Surrogate-model predictions

compound & method & remark & work of separation [J/m²] \\
\hline
Sc(0001)/Mg-terminated MgB2(0001) (aluminium diboride type) interface & ML-predicted r²SCAN+rVV10 & this method has passed no lab check, and failed one on pairs that react & 2.14 \\